amorphous Ta0.9Al0.1O1.75N0.44/4H-SiC insulator-semiconductor interface
functional: ML-r2SCAN with hybrid band edges
remark: a learned potential made the glass; this method failed a lab check
conduction band discontinuity (barrier for electrons): -0.08 eV

amorphous Si0.3Hf0.7O2/Ga2AsSb insulator-semiconductor interface
functional: ML-r2SCAN with hybrid band edges
remark: a learned potential made the glass; this method failed a lab check
conduction band discontinuity (barrier for electrons): 2.94 eV

amorphous Tb0.7Be0.3O1.35/4H-SiC insulator-semiconductor interface
functional: ML-r2SCAN with hybrid band edges
remark: a learned potential made the glass; this method failed a lab check; 4f levels left out
conduction band discontinuity (barrier for electrons): 0.31 eV

amorphous Ta0.9Ge0.1O2.35/Si insulator-semiconductor interface
functional: ML-r2SCAN with hybrid band edges
remark: a learned potential made the glass; this method failed a lab check
conduction band discontinuity (barrier for electrons): 0.69 eV

amorphous Sm2O3 on GaAs
functional: ML-r2SCAN with hybrid band edges
remark: a learned potential made the glass; this method failed a lab check; 4f levels left out
conduction band discontinuity (barrier for electrons): 1.56 eV

amorphous Si0.6Be0.4O0.97N0.42/1L WS2 insulator-semiconductor interface
functional: ML-r2SCAN with hybrid band edges
remark: a learned potential made the glass; this method failed a lab check
conduction band discontinuity (barrier for electrons): 2.44 eV

amorphous GeO2/AlGaAs2 insulator-semiconductor interface
functional: ML-r2SCAN with hybrid band edges
remark: a learned potential made the glass; this method failed a lab check
conduction band discontinuity (barrier for electrons): 0.19 eV

amorphous Si0.8Sc0.2O1.38N0.35/4H-SiC insulator-semiconductor interface
functional: ML-r2SCAN with hybrid band edges
remark: a learned potential made the glass; this method failed a lab check
conduction band discontinuity (barrier for electrons): 2.27 eV